Estimates, from a fitted model

Columns: ML-estimated θ_D [K]; ML-estimated linear thermal expansivity [ppm/K]; ML-estimated compression modulus [GPa]; ML-estimated melting point [K]
LiMg4H13Ru2 (P63/mmc, #194): 546, 22.4, 55, 1011
YCu2Bi2S2O4: 259, 15.1, 66, 1276
Hf3I5: 143, 20.4, 27.8, 1277
Al2TlNi2: 332, 13.2, 108, 1287
Mo5Al2C3: 440, 8.3, 227, 2101
Li0.8H0.2I (Fm-3m, #225): 169, 55.1, 16.8, 599
Im-3m Nb0.93Ti0.07: 267, 7.9, 169, 2431
CaPtC: 278, 10.2, 113, 1706
K9GeP3S14: 218, 31.3, 18.5, 935
Hf2Cd9Ge6Te18S6: 170, 11.4, 29.7, 986
Dy2Hf3Te3P8: 290, 10.2, 83, 1666
PrB12: 990, 5.5, 213, 2393
Mg2As: 365, 17.5, 53, 1479
Si0.05Sn0.95P: 274, 14.2, 63, 889
ZnGeRh2: 350, 12.5, 192, 1574
V0.6Nb0.4: 313, 7.9, 170, 2098
YPd: 244, 15.1, 92, 1695
Mg2Pd: 303, 18.7, 67, 1085
NiZn(SiS3)2: 303, 12.5, 43.6, 1218
TeSnAs: 202, 15.5, 38.5, 822
Mg(MnSi)6: 653, 11.3, 158, 1508
Y0.4Sc0.6: 287, 10.2, 49.6, 1615
PtSb1.56Sn0.44: 253, 10.0, 129, 1299
HfV4Zn: 310, 8.0, 140, 1567
CdOs4P12: 480, 6.4, 182, 1704
In0.95Pb0.05: 119, 27.5, 40.3, 402
CaNdInS4: 278, 11.6, 60, 1455
NbPPb: 225, 11.8, 97, 1321
DyRh3B2: 485, 8.3, 229, 2217
Fe3Sc0.7Hf0.3: 408, 11.1, 139, 1696
Ir2LaSn2 (Fddd, #70): 203, 10.1, 125, 1877
Ce16.3V0.6Co68.8Mn0.1Mo14.2: 288, 9.6, 172, 1419